Learned estimates of DFT results for possibly hypothetical materials (not calculations):

Crystal & Space group & System & Functional & Remark & Result \\
\hline
Ba0.5Pb0.5TiO3/BaTiO3 on KTa0.75Sb0.25O3(001) & - & - & an ML model of a dielectric-dependent hybrid + spin-orbit coupling & this method failed a lab check & electron barrier from the first layer into the second 0.02 eV \\
non-crystalline PtSi (atomic ratio Pt:Si = 28:72, 2.279 g/cm3) & - & - & ML-r²SCAN & a learned potential made the glass & static dielectric constant 16.7 \\
β-AlGaO3–β-In0.5Al0.5GaO3 heterointerface on a (−201) β-Ga2O3 substrate & - & - & an ML model of a dielectric-dependent hybrid + spin-orbit coupling & this method failed a lab check & electron barrier from the first layer into the second -0.74 eV \\
NiAs deposited on Ge (100) & - & - & ML-r²SCAN & - & interface energy 0.84 J/m² \\
amorphous In66Ge26Sn8 oxide & - & - & ML-r²SCAN & a learned potential made the glass & static dielectric constant 14.1 \\
nickel manganese oxide (NiMn2O6) & P-31m, #162 & V_O^{0} center, O-rich & ML-r²SCAN+U & - & formation energy 0.91 eV \\
LaCd3As3 & P63/mmc & (0001) surface, from the bulk band edges & ML-r²SCAN+rVV10 & - & ionization potential 4.44 eV \\
barium silver bismuth antimonide (Ba2Ag3BiSb4) & P-4m2, #115 & - & ML-r²SCAN+rVV10 & - & shear modulus 17.3 GPa \\
zirconium titanium germanide (Zr2Ti3Ge4) & P21/c, #14 & (110) slab & ML-r²SCAN & - & surface energy 2.02 J/m2 \\
Nb-Cu-Cd-Pd compound NbCuCdPd & Pmmm, #47 & - & ML-r²SCAN & - & plasma frequency 5.28 eV \\
iridium tin oxide (IrSnO4) & P-62m, #189 & diffusion of interstitial oxygen, path: the easiest & ML-HSE06 on a learned potential's paths & - & migration barrier 1.13 eV \\
Sn2GeO6 & I41/acd & - & ML-r²SCAN & - & electronic permittivity 3.98 \\
Fm-3m Ni(110) on Fd-3m CoCr2O4(100) & - & - & ML-r²SCAN+rVV10 & this method failed a lab check & work of separation 2.45 J/m² \\
Ag2CdTiTe2Se2 & Fmm2, #42 & - & ML-r²SCAN & - & bulk modulus 45.1 GPa \\
crystalline Lu3NbC4/ZrO2 & - & - & ML-r²SCAN & a learned potential made the glass; this method failed a lab check & effective work function 3.59 eV \\
Mg8TeSe2S5 & I-4, #82 & - & ML-r²SCAN & - & shear modulus 19.7 GPa \\
crystalline Mo3YN4/Al2O3 & - & - & ML-r²SCAN & a learned potential made the glass; this method failed a lab check & effective work function 3.46 eV \\
yttrium magnesium selenide (Y7Mg2Se2) & Imm2, #44 & - & ML-r²SCAN & - & plasma frequency 1.70 eV \\
lanthanum titanium oxide (La3TiO6) & P-1, #2 & - & ML-r²SCAN+U+rVV10 & - & bulk modulus 116 GPa \\
Nb2Mg2O7 on AlGaAs2 & - & - & ML-r²SCAN with hybrid band edges & a learned potential made the glass; this method failed a lab check & electron barrier 0.36 eV \\
Cs3Ca2AgBi4S10 & R-3m, #166 & - & ML-r²SCAN & - & electronic permittivity 7.22 \\
(010)-oriented orthorhombic Pt3Si surface & - & - & ML-PBEsol & - & surface energy 1.87 J/m2 \\
non-crystalline Hf–Al–O–N (32.8 at.% Hf, 6.7 at.% Al, 30.3 at.% O and 30.3 at.% N) & - & - & ML-r²SCAN with HSE06's shift & a learned potential made the glass; this method failed a lab check & estimated Tauc gap 3.33 eV \\
Th-Ni-Cu compound ThNiCu2 & R-3m, #166 & (01-18) slab & ML-RPBE & - & adsorption energy of H by RPBE -0.60 eV \\
yttrium titanium oxide (Y2Ti4O11) & C2/c, #15 & (001) slab, from the bulk band edges & ML-r²SCAN & - & ionization potential 6.95 eV \\
(001)-oriented Ba3NiScGeO4 surface & P4/nmm, #129 & - & ML-r²SCAN+rVV10 & - & work function 1.39 eV \\
Cs2ZnSi2Se6 & C2 & - & ML-r²SCAN+rVV10 & - & hole mass 1.87 m_e \\
gallium telluride (Ga2Te3) & Fddd, #70 & Mg_i center & an ML model of the study of a defect (r²SCAN+rVV10, against HSE06's band edges) & further charges may be stable & defect's formation energy in mid-gap, under the growth that favours it 0.86 eV \\
CdSe (11-20) (P63mc) on Ba2ZnSb2 (010) (Ibam) & - & - & ML-r²SCAN+rVV10 with HSE06 band edges & - & valence offset (film less substrate) -1.40 eV \\
NiAs deposited on 4H-SiC (000-1) & - & - & ML-r²SCAN with HSE06 band edges & this method failed a lab check & electron barrier 1.39 eV \\
In0.1875Ga0.8125As0.625P0.375–GaSb0.5As0.5 heterointerface on a (110) GaAs substrate & - & - & ML-HSE06 + spin-orbit coupling & this method failed a lab check & electron barrier from the first layer into the second 0.05 eV \\
In(101) on KBr(001) (rock salt structure) & - & - & ML-r²SCAN+rVV10 & this method failed a lab check & work of separation 0.27 J/m² \\